Machine-learning estimates:

ML-HSE06 + spin-orbit coupling gives the junction between Ga0.8125In0.1875N and Ga0.75Al0.25N, coherently strained to (0001)-oriented Al0.5625Ga0.4375N (remark: this method failed a lab check) a barrier height for holes going from In0.1875Ga0.8125N to Al0.25Ga0.75N of 0.5 eV.

ML-HSE06 + spin-orbit coupling gives the junction between Ga0.75In0.25As and Ge, coherently strained to (001)-oriented Si0.875Ge0.125 (remark: this method failed a lab check) a barrier height for holes going from In0.25Ga0.75As to Ge of -0.5 eV.

ML-HSE06 + spin-orbit coupling gives ZnTe/Al0.5Ga0.5As0.375Sb0.625 on GaSb(110) (remark: this method failed a lab check) a barrier height for holes going from ZnTe to Al0.5Ga0.5As0.375Sb0.625 of -0.5 eV.

ML-HSE06 + spin-orbit coupling gives the junction between Sn0.09375Si0.90625 and Ge0.25Si0.75, coherently strained to (110)-oriented GaAs (remark: this method failed a lab check) a barrier height for holes going from Si0.90625Sn0.09375 to Si0.75Ge0.25 of 0.0 eV.

ML-HSE06 + spin-orbit coupling predicts that Al0.25Ga0.75As/In0.125Al0.3125Ga0.5625As0.5625Sb0.4375 on InP(001) (remark: this method failed a lab check) has a barrier height for holes going from Al0.25Ga0.75As to In0.125Al0.3125Ga0.5625As0.5625Sb0.4375 of -0.2 eV.

ML-HSE06 + spin-orbit coupling predicts that InP/CdS0.9375Te0.0625 on In0.75Al0.25As(110) (remark: this method failed a lab check) has a barrier height for holes going from InP to CdS0.9375Te0.0625 of 0.6 eV.

ML-HSE06 + spin-orbit coupling predicts that the junction between Ga0.75Al0.25Sb and Ga0.8125In0.1875As, coherently strained to (001)-oriented GaSb (remark: this method failed a lab check) has a barrier height for holes going from Al0.25Ga0.75Sb to In0.1875Ga0.8125As of 0.2 eV.

ML-HSE06 + spin-orbit coupling predicts that the junction between InAs and Mg0.5625Zn0.4375S, coherently strained to (110)-oriented InAs (remark: this method failed a lab check) has a barrier height for holes going from InAs to Zn0.4375Mg0.5625S of 1.5 eV.

ML-HSE06 + spin-orbit coupling predicts that Al0.5Ga0.5As0.8125Sb0.1875/In0.5625Al0.0625Ga0.375P on GaAs0.75Sb0.25(001) (remark: this method failed a lab check) has a barrier height for holes going from Al0.5Ga0.5As0.8125Sb0.1875 to In0.5625Al0.0625Ga0.375P of 0.4 eV.

ML-HSE06 + spin-orbit coupling gives InAs/Hg0.5625Cd0.4375S0.75Te0.25 on In0.5625Al0.4375As(001) (remark: this method failed a lab check) a barrier height for holes going from InAs to Hg0.5625Cd0.4375S0.75Te0.25 of 0.4 eV.

ML-HSE06 + spin-orbit coupling predicts that the junction between Al0.6875Ga0.3125As0.875P0.125 and ZnSe, coherently strained to (110)-oriented Al0.25Ga0.75P (remark: this method failed a lab check) has a barrier height for holes going from Al0.6875Ga0.3125As0.875P0.125 to ZnSe of 0.6 eV.

ML-HSE06 + spin-orbit coupling predicts that In0.125Al0.6875Ga0.1875N/Al0.9375Ga0.0625N on GaN(0001) (remark: this method failed a lab check) has a barrier height for holes going from In0.125Al0.6875Ga0.1875N to Al0.9375Ga0.0625N of 0.2 eV.

ML-HSE06 + spin-orbit coupling predicts that the junction between Cd0.75Zn0.25Se and MgTe0.5Se0.5, coherently strained to (001)-oriented GaAs (remark: this method failed a lab check) has a barrier height for holes going from Zn0.25Cd0.75Se to MgSe0.5Te0.5 of -0.2 eV.

ML-HSE06 + spin-orbit coupling predicts that the junction between In0.4375Ga0.5625As0.9375Sb0.0625 and GaAs, coherently strained to (001)-oriented InP (remark: this method failed a lab check) has a barrier height for holes going from In0.4375Ga0.5625As0.9375Sb0.0625 to GaAs of -0.1 eV.

ML-HSE06 + spin-orbit coupling predicts that the junction between Al0.1875Ga0.8125As0.25Sb0.75 and CdTe0.375S0.625, coherently strained to (001)-oriented ZnTe (remark: this method failed a lab check) has a barrier height for holes going from Al0.1875Ga0.8125As0.25Sb0.75 to CdS0.625Te0.375 of 1.0 eV.

ML-HSE06 + spin-orbit coupling gives the junction between Ga0.0625In0.9375As and GaSb0.25As0.75, coherently strained to (001)-oriented InP (remark: this method failed a lab check) a barrier height for holes going from In0.9375Ga0.0625As to GaAs0.75Sb0.25 of -0.2 eV.

ML-HSE06 + spin-orbit coupling gives the junction between GaSb0.75As0.25 and Cd0.125Mg0.875S0.3125Se0.6875, coherently strained to (001)-oriented InP (remark: this method failed a lab check) a barrier height for holes going from GaAs0.25Sb0.75 to Cd0.125Mg0.875S0.3125Se0.6875 of 2.4 eV.

ML-HSE06 + spin-orbit coupling gives GaAs0.9375P0.0625/In0.125Al0.0625Ga0.8125As0.375P0.625 on In0.375Al0.625As(001) (remark: this method failed a lab check) a barrier height for holes going from GaAs0.9375P0.0625 to In0.125Al0.0625Ga0.8125As0.375P0.625 of 0.2 eV.

ML-HSE06 + spin-orbit coupling gives the junction between Al0.8125In0.1875N and In0.125Al0.8125Ga0.0625N, coherently strained to (0001)-oriented GaN (remark: this method failed a lab check) a barrier height for holes going from In0.1875Al0.8125N to In0.125Al0.8125Ga0.0625N of 0.1 eV.

ML-HSE06 + spin-orbit coupling gives the junction between InP0.375As0.625 and GaAs, coherently strained to (110)-oriented InAs (remark: this method failed a lab check) a barrier height for holes going from InAs0.625P0.375 to GaAs of -0.4 eV.

ML-HSE06 + spin-orbit coupling gives In0.4375Al0.375Ga0.1875P/In0.125Ga0.875As0.25P0.75 on InP(001) (remark: this method failed a lab check) a barrier height for holes going from In0.4375Al0.375Ga0.1875P to In0.125Ga0.875As0.25P0.75 of -0.4 eV.

ML-HSE06 + spin-orbit coupling gives the junction between InSb0.125P0.875 and In0.1875Al0.8125As0.5625Sb0.4375, coherently strained to (001)-oriented InP (remark: this method failed a lab check) a barrier height for holes going from InP0.875Sb0.125 to In0.1875Al0.8125As0.5625Sb0.4375 of -0.2 eV.

ML-HSE06 + spin-orbit coupling gives the junction between AlSb and In0.625Ga0.375As0.1875Sb0.8125, coherently strained to (001)-oriented ZnTe (remark: this method failed a lab check) a barrier height for holes going from AlSb to In0.625Ga0.375As0.1875Sb0.8125 of -0.5 eV.

ML-HSE06 + spin-orbit coupling gives In0.625Al0.1875Ga0.1875As/ZnS0.5Te0.5 on InP(001) (remark: this method failed a lab check) a barrier height for holes going from In0.625Al0.1875Ga0.1875As to ZnS0.5Te0.5 of 0.3 eV.

ML-HSE06 + spin-orbit coupling predicts that the junction between InP and Al0.5625Ga0.4375As0.4375Sb0.5625, coherently strained to (001)-oriented InP (remark: this method failed a lab check) has a barrier height for holes going from InP to Al0.5625Ga0.4375As0.4375Sb0.5625 of -0.7 eV.

ML-HSE06 + spin-orbit coupling gives the junction between Al0.6875In0.3125N and Al0.8125In0.1875N, coherently strained to (0001)-oriented Al0.6875Ga0.3125N (remark: this method failed a lab check) a barrier height for holes going from In0.3125Al0.6875N to In0.1875Al0.8125N of 0.3 eV.

ML-HSE06 + spin-orbit coupling predicts that the junction between GaP0.125As0.875 and ZnSe, coherently strained to (110)-oriented Si (remark: this method failed a lab check) has a barrier height for holes going from GaAs0.875P0.125 to ZnSe of 0.9 eV.

ML-HSE06 + spin-orbit coupling predicts that the junction between GaAs and Al0.875Ga0.125P0.625Sb0.375, coherently strained to (001)-oriented GaP (remark: this method failed a lab check) has a barrier height for holes going from GaAs to Al0.875Ga0.125P0.625Sb0.375 of 0.0 eV.

ML-HSE06 + spin-orbit coupling predicts that the junction between Ge0.4375Si0.5625 and Ge0.46875Si0.53125, coherently strained to (001)-oriented Si (remark: this method failed a lab check) has a barrier height for holes going from Si0.5625Ge0.4375 to Si0.53125Ge0.46875 of 0.0 eV.

ML-HSE06 + spin-orbit coupling predicts that In0.625Al0.375P0.375Sb0.625/InAs on InP(001) (remark: this method failed a lab check) has a barrier height for holes going from In0.625Al0.375P0.375Sb0.625 to InAs of 0.3 eV.

ML-HSE06 + spin-orbit coupling predicts that the junction between ZnSe and Al0.8125Ga0.1875As0.5P0.5, coherently strained to (001)-oriented GaAs (remark: this method failed a lab check) has a barrier height for holes going from ZnSe to Al0.8125Ga0.1875As0.5P0.5 of -0.4 eV.

ML-HSE06 + spin-orbit coupling gives the junction between Ga0.125In0.875As and InP0.8125As0.1875, coherently strained to (001)-oriented GaAs (remark: this method failed a lab check) a barrier height for holes going from In0.875Ga0.125As to InAs0.1875P0.8125 of 0.5 eV.